Approximate values from a learned model for materials that may not exist

When LiCa₄Al₃N₆ (Im3̄m) is calculated with ML-DD-r2SCANH, the predicted Eg is 3.85 eV.

When Ce₂Zr₄ZnSi₅Ni₄ (P3m1) is calculated with ML-DFT-r2SCAN, the predicted Eg is 0.00 eV.

We ran ML-DFT-r2SCAN on Pd₈AuGe₂(100) surface (C2/m) and found that its r²SCAN ΔE_ads(Cl) is -1.01 eV.

When amorphous Sb35Te48Se17 is calculated with ML-r2SCAN+rVV10 (remark: a learned potential made the glass), the energy of formation ΔEf is -0.04 eV atom⁻¹.

We ran ML-r2SCAN, from the Fermi surface on Ti₁₂InGa₃ (Pmn2₁) and found that its mean free-carrier plasma frequency ωpl is 1.96 eV.

We ran ML-DFT-r2SCAN on a-Zr₀.₆₁Al₀.₃₉O₁.₄₃N₀.₂₅ (remark: a learned potential made the glass) and found that its zero-frequency dielectric constant is 19.3.

When a-Se₇₂Sb₁₄S₁₄ is calculated with an ML model of a learned potential, the ρ is 4.26 g/cm3.

When NaAgCu₂Sn₄Fe₄Se₂ (P3m1) is calculated with ML-DFT-HSE06, the predicted Eg is 0.00 eV.